crystal; space group; functional; remark; top optical phonon [cm-1]
CaYAlO4; Cmcm; ML-r²SCAN; without LO-TO splitting; 798